Compound & Symmetry & System & Theory & Remark & Result \\
\hline
Cd$_2$Si$_3$Se$_4$S$_4$ & No. 81 & vacant Si site ($\mathrm{Va_{Si}}$), in the growth that favours it most & ML-r2SCAN+rVV10 with HSE06 band edges & further charges may be stable & formation energy for E$_F$ in the middle of the band gap 2.27 eV \\
CdBeTe2 & P3m1 & Zr on Cd's site, in the growth that favours it most & ML-r2SCAN+rVV10 with HSE06 band edges & further charges may be stable & formation energy for E$_F$ in the middle of the band gap 2.13 eV \\
ZnSiAsP & Cc & Al on Zn's site, in the growth that favours it most & ML-r2SCAN with HSE06 band edges & further charges may be stable & formation energy for E$_F$ in the middle of the band gap 0.35 eV \\
Ga$_2$SiSe & No. 122 & Ga-site Ti ($\mathrm{Ti_{Ga}}$) & an ML model of the study of a defect (r2SCAN+rVV10, against HSE06's band edges) & further charges may be stable & defect formation energy E$_f$ (E$_F$ at midgap, most favorable chemical potentials) 2.73 eV \\
Be$_2$Te$_7$Cl$_6$ & No. 58 & H interstitial ($\mathrm{H_{i}}$), in the growth that favours it most & ML-r2SCAN+rVV10 with HSE06 band edges & further charges may be stable & formation energy for E$_F$ in the middle of the band gap 1.31 eV \\
YOF (yttrium oxide fluoride) & No. 129 & vacant Y site ($\mathrm{Va_{Y}}$), in the growth that favours it most & ML-r2SCAN with HSE06 band edges & further charges may be stable & formation energy for E$_F$ in the middle of the band gap 1.05 eV \\
Ti$_3$Zn$_2$O$_8$ & No. 212 & Zn-site Li ($\mathrm{Li_{Zn}}$), in the growth that favours it most & ML-r2SCAN with HSE06 band edges & further charges may be stable & formation energy for E$_F$ in the middle of the band gap 0.66 eV \\
ZnBa$_2$O$_3$ & No. 15 & B interstitial ($\mathrm{B_{i}}$) & an ML model of the study of a defect (r2SCAN, against HSE06's band edges) & further charges may be stable & defect formation energy E$_f$ (E$_F$ at midgap, most favorable chemical potentials) 2.47 eV \\